Estimated by a model fitted to DFT

Within estimated HSE06, the nearest-neighbour configuration of Sc substituting for Hf and the N-on-O substitution in monoclinic HfO2 is found to have a binding energy with the Fermi level at mid-gap of -0.4 eV.